Output of a DFT surrogate for real and hypothetical materials:

formula & symmetry & system & functional & remark & result \\
\hline
GeSe monolayer/CoSi$_{2}$(111) & - & - & ML-r²SCAN+rVV10 & - & unrelaxed W$_{sep}$ 1.22 J m-2 \\
NaTa0.5Nb0.5O3/KTaO3 on SrTiO3(001) & - & - & an ML model of a dielectric-dependent hybrid + spin-orbit coupling & this method failed a lab check & band offset VBM(NaTa$_{0.5}$Nb$_{0.5}$O$_{3}$) − VBM(KTaO$_{3}$) 0.03 eV \\
Ga5 Rh2 & P6$_{3}$/mmc & neutral Ga vacancy (VGa), gallium-rich environment & ML-r²SCAN & - & formation energy E$_{f}$ 0.91 eV \\
YVO3 & Pnma & - & ML-r²SCAN+U & - & electron effective mass m* 4.0 m_e \\
amorphous C53Ba34N13 at 2.835 g/cm³ & - & - & ML-r²SCAN+rVV10 & a learned potential made the glass & per-atom formation energy -0.34 eV atom⁻¹ \\
Ge1 Np3 Se2 & Immm & - & ML-r²SCAN & - & bulk resistivity at room temperature 42.3 micro-ohm cm \\
interface of AlAsSb (Sb fraction 0.125) with InGaAs (In fraction 0.4375), strained to GaAs (001) & - & - & ML-HSE06 + spin-orbit coupling & this method failed a lab check & band offset VBM(AlAs$_{0.875}$Sb$_{0.125}$) − VBM(In$_{0.4375}$Ga$_{0.5625}$As) -0.43 eV \\
Al1 As2 Ni7 & I4/mmm & - & ML-r²SCAN & - & bulk modulus B$_{0}$ 179 GPa \\
Au5 Ca1 & P6/mmm & (Ca_Au + Au_Ca) defect complex, charge: 0 & ML-r²SCAN & - & formation energy of a close antisite pair 2.01 eV \\
Ti$_{0.71}$In$_{0.22}$Ga$_{0.07}$O$_{1.86}$ glass & - & - & ML-r²SCAN+rVV10 & a learned potential made the glass & Young's modulus (Y) 120 GPa \\
PtTe$_{2}$ monolayer/In(101) & - & - & ML-r²SCAN+rVV10 with HSE06 band edges & this method failed a lab check & n-type Schottky barrier height 0.60 eV \\
Zr2Rh on Si(111), with segregated Ge & - & - & ML-r²SCAN & - & interfacial energy -0.53 J m-2 \\
Cd2 S3 Zn1 & Cc & - & ML-DD-RSH-CAM with spin-orbit coupling & - & predicted band gap E$_{g}$ 3.02 eV \\
Ta2 Te6 W1(010) surface & C2/m & - & ML-r²SCAN+rVV10 & - & work function Φ 4.85 eV \\
B1 C7 Rb1(10-11) surface & P-6m2 & - & ML-r²SCAN+rVV10 & - & γ$_{surf}$ 1.45 J m-2 \\
Bi$_{2}$Te$_{3}$ monolayer/Pd(100) & - & - & ML-r²SCAN+rVV10 with HSE06 band edges & this method failed a lab check & n-type Schottky barrier height -0.38 eV \\